Values estimated by a neural network for real and hypothetical materials (not calculations)

We ran ML-DFT-HSE06 on magnesium aluminum oxide (Mg$_{7}$Al$_{4}$O$_{13}$) (P6$_{3}$mc, no. 186) and found that its optical index n is 1.67.
When ordered Mg$_{0.75}$Cd$_{0.25}$Te (I$\bar{4}$2m, no. 121) is calculated with ML-r2SCAN, of the electrons alone, at long wavelengths, the optical index n is 2.34.
We ran ML-HSEsol, of the electrons alone, at long wavelengths on lutetium magnesium aluminum telluride (LuMg$_{11}$Al$_{7}$Te$_{23}$) (C2, no. 5) and found that its optical index n is 2.39.
We ran ML-r2SCAN, of the electrons alone, at long wavelengths on barium magnesium oxide (BaMg$_{2}$O$_{3}$) (Immm, no. 71) and found that its optical index n is 1.88.
When Mn2SnSe4 (Pnma) is calculated with ML-r2SCAN and PBEsol+U, the optical index n is 3.11.
We ran ML-DFT-HSE06 on calcium lanthanum silver sulfide (Ca$_{2}$LaAgS$_{4}$) (Pmna, no. 53) and found that its optical index n is 2.32.
When zinc aluminum sulfide (Zn$_{3}$Al$_{2}$S$_{6}$) (R3, no. 146) is calculated with ML-HSEsol, of the electrons alone, at long wavelengths, the optical index n is 2.18.
When Ca1 Cd1 Ge2 P4 (I$\bar{4}$, no. 82) is calculated with ML-r2SCANh, of the electrons alone, at long wavelengths, the optical index n is 3.03.
When Sc3O4 (Pbcm) is calculated with ML-r2SCAN+U and HSE06, the optical index n is 2.47.
We ran ML-DFT-r2SCAN on Ag2Ti3O7 (P21/m) and found that its optical index n is 2.37.
We ran ML-r2SCANh, of the electrons alone, at long wavelengths on Al2 F10 S3 (C2/c, no. 15) and found that its optical index n is 1.546.
When potassium lanthanum vanadium sulfide (K$_{3}$LaV$_{2}$S$_{8}$) (P$\bar{3}$m1, no. 164) is calculated with ML-DFT-HSE06, the optical index n is 2.14.
We ran ML-DFT-r2SCAN on Ga1 In1 O8 P2 (P$\bar{1}$, no. 2) and found that its optical index n is 1.75.
We ran ML-DFT-r2SCAN on strontium molybdenum oxide (Sr$_{3}$MoO$_{6}$) (C2/m, no. 12) and found that its optical index n is 2.05.
When silver thiophosphate (Ag$_{3}$PS$_{4}$) (I$\bar{4}$2m, no. 121) is calculated with ML-DFT-HSE06, the optical index n is 2.43.
When tin chromium fluoride (SnCrF$_{5}$) (C2/m, no. 12) is calculated with ML-DFT-HSE06, the optical index n is 1.71.